orthorhombic TmCuO2 (Pnma) by ML-r2SCAN -> highest polar longitudinal frequency 706 cm-1
orthorhombic CsFe(HAsO4)F2 (C222_1) by ML-r2SCAN+U and HSE06 -> highest polar longitudinal frequency 3404 cm-1
Dy4Si6Hg18S25O2 (C2/m) by ML-r2SCAN -> highest polar longitudinal frequency 723 cm-1
monoclinic NaSrSbSe3 (P2_1/c) by ML-r2SCAN+rVV10 and r2SCAN -> highest polar longitudinal frequency 240 cm-1
SnF4 (I41/a) by ML-r2SCAN+U and HSE06 -> highest polar longitudinal frequency 684 cm-1
triclinic NaLiB2C2H10 (P-1) by ML-r2SCAN -> highest polar longitudinal frequency 3139 cm-1
La2WO5(O2) (P21) by ML-r2SCAN -> highest polar longitudinal frequency 941 cm-1
rhombohedral RbLi6IrO6 (R-3m) by ML-r2SCAN and HSE06 -> highest polar longitudinal frequency 738 cm-1